C10H10F2N2O4 (space group P21) / ML-r2SCAN+rVV10 / electron effective mass 6 m0
trigonal CaO6RuV (space group P-31c, trigonal) / ML-r²SCAN / electron effective mass 6 m0
rhombohedral Ca4MnO5 (space group R-3m, rhombohedral) / ML-r²SCAN / electron effective mass 0.8 m0
orthorhombic C2H4N3O4AsZn (space group Pca2_1, orthorhombic) / ML-r2SCAN+rVV10 / electron effective mass 2.5 m0
tetragonal Au2Ga2O8SiSnSr3 (space group P-4, tetragonal) / ML-r²SCAN / electron effective mass 0.5 m0
triclinic F4N2Sn (space group P-1, triclinic) / ML-r2SCAN+rVV10 / electron effective mass 1.1 m0
monoclinic Br3Cl16Ti6V (space group C2/m, monoclinic) / ML-r2SCAN+U+rVV10 / electron effective mass 13 m0
monoclinic LaRb2Te4Y (space group P2/m, monoclinic) / ML-r2SCAN+rVV10 / electron effective mass 0.6 m0
orthorhombic F11K2NaPb4 (space group P2_12_12_1, orthorhombic) / ML-r²SCAN / electron effective mass 1.7 m0
monoclinic C10H8CaCuO11 (space group C2/c, monoclinic) / ML-r2SCAN+rVV10 / electron effective mass 19 m0
In2GaF5 (space group P4/mmm) / ML-r²SCAN / electron effective mass 0.5 m0
K2Na4Ge2O7 (space group P21) / ML-r²SCAN / electron effective mass 0.4 m0
MgHBr (space group R-3m) / ML-r2SCAN+rVV10 / electron effective mass 0.5 m0
tetragonal AsLiO6Te (space group P4_2nm, tetragonal) / ML-r²SCAN / electron effective mass 0.4 m0
BaBON (space group R-3m) / ML-r²SCAN / electron effective mass 0.7 m0
Ba5Al2P6 (space group Pbam) / ML-r2SCAN+rVV10 / electron effective mass 0.6 m0
tetragonal CuK2NpO6 (space group I4/m, tetragonal) / ML-r2SCAN+U / electron effective mass 4 m0
Ba2MgP2 (space group Cmc21) / ML-r²SCAN / electron effective mass 0.4 m0
orthorhombic AgCuIr2Pt2S8 (space group Imma, orthorhombic) / ML-r²SCAN / electron effective mass 0.5 m0
monoclinic CaGaN3Ti (space group Cc, monoclinic) / ML-r²SCAN / electron effective mass 1.5 m0
monoclinic C2H6ClMnSe (space group P2_1/c, monoclinic) / ML-r2SCAN+rVV10 / electron effective mass 7 m0
cubic Bi4O12Ti3 (space group I-43d, cubic) / ML-r2SCAN+U / electron effective mass 3 m0
orthorhombic HK2O3Sc (space group Pnma, orthorhombic) / ML-r²SCAN / electron effective mass 0.6 m0
Cs2CrSbC4O12 (space group P-1) / ML-r2SCAN+U / electron effective mass 12 m0